Surrogate-model predictions

estimated HSE06 predicts that a Sn-on-Ga substitution neighboring a Se-on-As substitution in zincblende GaAs has a binding energy of the complex (Fermi energy at mid-gap, energy cost of separating the pair) of -0.48 eV.

ML-predicted HSE06 predicts that a Re-on-La substitution neighboring a N-on-O substitution in rhombohedral perovskite AlLaO3 has a binding energy of the complex (N_O⁺³ + Re_La⁺⁴ → (N_O–Re_La)⁺⁷, energy cost of separating the pair) of -0.77 eV.

ML-estimated HSE06 gives a vacant Ti site neighboring an As-on-O substitution in tetragonal TiSrO3 [#140] a binding energy of the complex (As_O⁺⁵ + Va_Ti⁻² → (As_O–Va_Ti)⁺³, energy cost of separating the pair) of 4.92 eV.

surrogate HSE06 gives a Ca-on-Si substitution neighboring a B-on-Ge substitution in zincblende Si0.5Ge0.5 [#216] (alloy with ordered site occupancy) a binding energy of the complex (B_Ge⁻¹ + Ca_Si⁰ → (B_Ge–Ca_Si)⁻¹, energy cost of separating the pair) of 0.63 eV.

ML-predicted HSE06 gives a Ge-on-Ga substitution neighboring a Ca-on-Ga substitution in hexagonal GaN a binding energy of the complex (Ca_Ga⁻¹ + Ge_Ga⁺¹ → (Ca_Ga–Ge_Ga)⁰, energy cost of separating the pair) of 0.56 eV.

estimated HSE06 gives Ga on Zn's site next to interstitial vanadium (V, which isn't a vacancy) in InGaZnO4 [P2/m] (an ordered alloy) a binding energy of the complex (Fermi energy at mid-gap, energy cost of separating the pair) of -1.15 eV.

ML-estimated HSE06 predicts that Li in an interstitial position neighboring a C-on-Ga substitution in β-Ga2O3 [#12] has a binding energy of the complex (C_Ga⁺¹ + Li_i⁺¹ + 2 e⁻ → (C_Ga–Li_i)⁰, energy cost of separating the pair) of 0.92 eV.

ML-estimated HSE06 predicts that N in an interstitial position neighboring substitutional B in diamond cubic Si [#227] has a binding energy of the complex (B_Si⁻¹ + N_i⁺¹ → (B_Si–N_i)⁰, energy cost of separating the pair) of 1.24 eV.

ML-predicted HSE06 gives F on O's site next to Nb on Ge's site in rutile GeO2 [P42/mnm] a binding energy of the complex (F_O⁺¹ + Nb_Ge⁺¹ + 2 e⁻ → (F_O–Nb_Ge)⁰, energy cost of separating the pair) of -0.2 eV.

surrogate HSE06 gives S on O's site next to interstitial F in alpha-quartz SiO2 [P3221] a binding energy of the complex (S_O⁺¹ + F_i⁰ → (S_O–F_i)⁺¹, energy cost of separating the pair) of 3.21 eV.

surrogate HSE06 gives a Sc-on-Ga substitution neighboring a Sc-on-Ga substitution in cubic GaP a binding energy of the complex (neutral pair from neutral constituents, energy cost of separating the pair) of 0.02 eV.

estimated HSE06 predicts that a P-on-Zr substitution neighboring a N-on-O substitution in m-ZrO2 has a binding energy of the complex (N_O⁺⁵ + P_Zr⁺¹ → (N_O–P_Zr)⁺⁶, energy cost of separating the pair) of 1.05 eV.